All values below are estimates from a machine-learned model of what the named method would give, not calculations or measurements. Some random noise has been added.

The estimated HSE06 functional places the binding energy (neutral pair relative to its separate neutral parts, positive if bound) for Cu on the Ge sublattice paired with the Ag_Ge substitutional defect at nearest-neighbour distance in germanium at 1.1 eV.
If you need the interstitial trapping energy for one Hf atom in an interstitial position bound to a cluster of three B substituted next to a vacancy in silicon (remark: all defects neutral), estimated HSE06 gives 5.1 eV.
Estimated HSE06 | substitutional Ba and the Au_Si substitutional defect side by side in silicon | pairing energy (isolated neutral defects minus neutral pair, positive if bound) | 1.67 eV
The estimated HSE06 data give the association energy (energy released on pairing, with all species neutral) for the nearest-neighbour pair of C occupying one Si site and the F interstitial in SiGe, ordered as zinc blende (the real alloy is random) as 0.65 eV.
The total neutral-cluster binding energy for a monovacancy with two Sn and one Ga substituted in its first shell in germanium, according to estimated HSE06, is 1.88 eV.
Result for a defect pair in SiGe, ordered as zinc blende (the real alloy is random) with one Sb atom in place of a host Si atom next to a vacancy left by a missing Si atom, estimated HSE06 level, pair binding strength (energy by which the neutral pair lies below its separate neutral constituents): 1.8 eV.
Estimated HSE06 neutral-pair binding energy for the nearest-neighbour configuration of a single W atom replacing Ge and W at an interstitial site in SiGe, ordered as zinc blende (the real alloy is random): 1.79 eV.
When one Li atom in an interstitial position bound to a monovacancy with one Ga substituted in its first shell in germanium is treated with estimated HSE06, the sequential binding energy (energy with which the preformed neutral cluster holds one further neutral interstitial) is 1.5 eV.
Estimated HSE06 predicts the pair binding strength (energy by which the neutral pair lies below its separate neutral constituents) for Pt at an interstitial site paired with Ta substituting for Si at nearest-neighbour distance in SiGe (F-43m) to be 1.2 eV.
At the estimated HSE06 level, the pair dissociation energy (energy needed to split the neutral pair into isolated neutral defects) for one Fe atom in an interstitial position with interstitial O as its nearest neighbour in germanium is 0.77 eV.
